Properties predicted by machine learning for possibly hypothetical materials:

Formula	Theory	Remark	Estimated band gap energy by the Tauc method [eV]
tellurium magnesium oxide glass (Mg/(Te+Mg) = 0.37)	ML-r2SCAN with HSE06's shift	a learned potential made the glass; this method failed a lab check	3.82
amorphous Hf53Zn35P9Li3 oxide	ML-r2SCAN with HSE06's shift	a learned potential made the glass; this method failed a lab check	4.97